As2 Rb2 Zr1 (P4<sub>2</sub>/mcm)
functional: ML-r²SCAN+rVV10
low-frequency dielectric constant: 12.6

Al1 Mg7 O7 (P4/mmm)
functional: ML-r2SCAN
formation energy per atom: -2.68 eV/atom

C<sub>6</sub>H<sub>5</sub>Cl<sub>3</sub>Se (P-1)
functional: ML-GW (G₀W₀@r²SCAN)
estimated band-gap energy: 4.13 eV

cubic TiPtGe(110)/α-Zn<sub>2</sub>SiO<sub>4</sub>(11-20) heterojunction
functional: ML-r²SCAN+rVV10 with HSE06 band edges
valence-band offset (TiPtGe minus Zn<sub>2</sub>SiO<sub>4</sub>): 3.01 eV

Hf7SnO15 (P-6)
functional: ML-r²SCANh
formation energy per atom: -3.55 eV/atom

N2 Ti5 Zr1(001) slab (P4mm)
functional: ML-r2SCAN
specific surface energy: 2.01 J/m²

trigonal ZrS<sub>2</sub>(0001) on top of SiC(100) (F-43m), coincidence cell 2
functional: ML-r²SCAN+rVV10
remark: this method failed a lab check
ideal work of separation (W<sub>sep</sub>): 1.80 J/m²

Ca30Sc4Bi6S15 (P212121)
functional: ML-HSE06
estimated band-gap energy: 0.18 eV